Formula	Symmetry	Functional	ε_2 at 1.5 eV excluding the intraband (Drude) term
Al1 Cu1 Pd1 Pt1	Amm2	ML-r²SCAN	24
S5 V7 W7	C2	ML-r²SCAN	34
CaY5Sb9Mo2P2	P63mc	ML-r2SCAN+rVV10	18
Bi2 Cu3 Li1 Sb2 Sc1 Sr3	P-1	ML-r2SCAN+rVV10	8
Pt8Au2Zn	C2/m	ML-r²SCAN	39
ZnPd3Pt2	Cmmm	ML-r²SCAN	30
Fe2 Hf1 Pd1	Cmcm	ML-r²SCAN	29
Ge3 Ir4 Ti1 Y2	P-4m2	ML-r²SCAN	18
CaNi2Al4	Cmmm	ML-r²SCAN	19
Sr2ZnAs	Amm2	ML-r2SCAN+rVV10	7
Ag1 Cu1 Ga1	C2/m	ML-r²SCAN	22
La1 Pd3 Y2 Zn3	R-3m	ML-r²SCAN	19
Ag1 Al6 P6 Ru8 Sc18	Immm	ML-r²SCAN	23
Ta4Lu	C2/m	ML-r²SCAN	25
NdAgAs2	P4/nmm	ML-r²SCAN	10
Au2 Ca2 In1	C2/c	ML-r²SCAN	21